Approximate values from a learned model for possibly hypothetical materials.

Within ML-r²SCAN, MgIr$_3$C (space group P$\bar{1}$) is found to have a plasma frequency of 3.83 eV.
Within ML-r²SCAN, Y$_2$Ni$_2$Au (space group Cmmm) is found to have a plasma frequency of 4.50 eV.
La7Pd2Zn (space group P4/mbm) was studied in ML-r²SCAN, where its plasma frequency equals 2.09 eV.
Within ML-r²SCAN, La$_3$Pd$_2$Ca$_2$Ga$_4$ (space group Immm) is found to have a plasma frequency of 2.54 eV.
MnAsSe (space group P2$_1$/c) was studied in ML-r²SCAN, where its plasma frequency equals 2.26 eV.
Ca$_6$Zn$_5$Si (space group Cmmm) was studied in ML-r²SCAN, where its plasma frequency equals 4.25 eV.
Mg$_6$Cu$_6$Be (space group R$\bar{3}$m) was studied in ML-r²SCAN, where its plasma frequency equals 6.00 eV.
YIrP (space group P2$_1$3) was studied in ML-r²SCAN, where its plasma frequency equals 2.02 eV.
Within ML-r²SCAN, Mg8NbVGe2Rh2 (space group P3m1) is found to have a plasma frequency of 2.36 eV.
Within ML-r²SCAN, Ge$_2$MgPt$_6$ (space group Fmmm) is found to have a plasma frequency of 5.26 eV.
Within ML-r²SCAN, SnFe$_6$Al$_6$ (space group Immm) is found to have a plasma frequency of 3.09 eV.
Within ML-r²SCAN, ScRhAgIn (space group F$\bar{4}$3m) is found to have a plasma frequency of 5.44 eV.
CaIrGa$_5$ (space group P4/mmm) was studied in ML-r²SCAN, where its plasma frequency equals 5.08 eV.
V$_4$SnN$_3$ (space group Pm$\bar{3}$m) was studied in ML-r²SCAN, where its plasma frequency equals 3.49 eV.
Ag$_3$ZnZr$_3$ (space group R$\bar{3}$m) was studied in ML-r²SCAN, where its plasma frequency equals 3.06 eV.
Within ML-r²SCAN+rVV10, La5RuBi2 (space group Pnma) is found to have a plasma frequency of 1.51 eV.
Within ML-r²SCAN, Au$_7$Cr$_5$ (space group C2/m) is found to have a plasma frequency of 3.15 eV.
Mn2ZnFe4As4 (space group I-43m) was studied in ML-r²SCAN, where its plasma frequency equals 1.52 eV.
Within ML-r²SCAN, Np$_3$Cu$_2$In$_4$ (space group C2/m) is found to have a plasma frequency of 2.20 eV.
Within ML-r²SCAN, Sr$_2$Eu$_3$Er$_5$Tl$_3$Ga$_2$ (space group Cmce) is found to have a plasma frequency of 1.23 eV.
Pd$_5$Se$_8$ (space group P$\bar{1}$) was studied in ML-r²SCAN, where its plasma frequency equals 2.21 eV.
Within ML-r²SCAN, V$_4$GaGeC$_2$ (space group P$\bar{6}$m2) is found to have a plasma frequency of 3.67 eV.
Cu$_9$S$_2$OF$_6$ (space group Cm) was studied in ML-r²SCAN, where its plasma frequency equals 1.17 eV.
La$_2$Pt$_2$Ge (space group Fdd2) was studied in ML-r²SCAN, where its plasma frequency equals 1.37 eV.